These calculated values have been blurred a little, so none is exact

Crystal  Symmetry  System  Functional  Em in the (0 0 1) plane [eV]
SiC  P63mc  Ca migration by the interstitial mechanism, 4H, charge +2  approximate DFT (r2SCAN)  3.19